{"compound": "non-crystalline SiTiOx (Si:Ti = 89:11)", "method": "ML-DFT-r2SCAN", "remark": "a learned potential made the glass", "static relative permittivity": 4.30}
{"compound": "KF (100)/Sr₃Sn₂O₇ (100) interface", "method": "ML-r2SCAN+rVV10", "remark": "this method failed a lab check", "ideal work of separation [J/m^2]": 0.76}
{"compound": "melt-quenched amorphous IGZO (In:Ga:Zn = 71:17:12)", "method": "ML-r2SCAN+rVV10", "remark": "a learned potential made the glass", "energy of formation ΔE_f [eV per atom]": -1.79}
{"compound": "P₀.₅Ta₀.₅O₁.₄₅N₀.₃₆ on a GaN substrate", "method": "ML-r2SCAN with hybrid band edges", "remark": "a learned potential made the glass; this method failed a lab check", "conduction band offset (P₀.₅Ta₀.₅O₁.₄₅N₀.₃₆ relative to GaN) [eV]": 1.71}
{"compound": "Li2SrTiSe4", "space_group": "I-42m", "method": "ML-DFT-r2SCAN", "average LTC at 300 K excluding isotope scattering, from r2SCAN Boltzmann transport calculations [W m-1 K-1]": 1.61}
{"compound": "Y2GaCrO6", "space_group": "P21/c", "system": "(10-2) surface, from the bulk band edges", "method": "ML-DFT-HSE06", "valence band maximum below the vacuum level [eV]": 6.21}
{"compound": "tetragonal Bi₅Co₂Ir", "space_group": "I4/mcm, no. 140", "method": "ML-DFT-r2SCAN", "bulk modulus B_0 [GPa]": 67}
{"compound": "(001) monoclinic Zr₂Ti₃Si₄ surface", "space_group": "P2₁/c, no. 14", "method": "ML-DFT-r2SCAN", "H adsorption energy (r2SCAN) [eV]": -1.17}